# Estimates from a network trained on simulations (not first-principles results)

Crystal  Space group  Theory  Formation energy from the elements [eV/atom]
B₂₀CeErLiNa  P4/mmm  ML-r2SCAN meta-GGA  -0.4